Neural-network predictions for possibly hypothetical materials (not simulated directly):

At the ML-r2SCAN+rVV10 with HSE06 band edges level, I41md NbAs(001) on P21/c Ba2TiO4(10-1) (remark: this method failed a lab check) shows an electron barrier of 1.49 eV. According to ML-r2SCAN+rVV10 with HSE06 band edges, ZrIr₃ (100)/HgF₂ (110), lattice match 3 (remark: this method failed a lab check) has an electron barrier of -0.31 eV.